Surrogate-model predictions

{"compound": "rhombohedral Bi (01-12)/cubic LaS (100)", "method": "surrogate r2SCAN+rVV10", "work of separation [J/m²]": 1.21}
{"compound": "CuPd (110) deposited on WSi-terminated W5Si3 (110)", "method": "surrogate r2SCAN+rVV10", "remark": "this method has passed no lab check, and failed one on pairs that react", "work of separation [J/m²]": 4.31}
{"compound": "Fd-3m PrPt2(100) on Pm-3m NbRh3(100)", "method": "surrogate r2SCAN+rVV10", "work of separation [J/m²]": 4.16}
{"compound": "cubic Ir (110)/tetragonal TaO2 (101)", "method": "surrogate r2SCAN+rVV10", "work of separation [J/m²]": 3.69}
{"compound": "rhombohedral InBO3 (10-11)/orthorhombic ZnSiN2 (010)", "method": "surrogate r2SCAN+rVV10", "work of separation [J/m²]": 1.71}
{"compound": "Fm-3m RbBr(110) on Pnma LaLuO3(100)", "method": "surrogate r2SCAN+rVV10", "work of separation [J/m²]": 0.49}
{"compound": "cubic InP (110)/tetragonal ZnGeAs2 (101)", "method": "surrogate r2SCAN+rVV10", "work of separation [J/m²]": 0.91}
{"compound": "hexagonal Zr5Si3 (10-10)/rock-salt TbAs (100)", "method": "surrogate r2SCAN+rVV10", "work of separation [J/m²]": 2.28}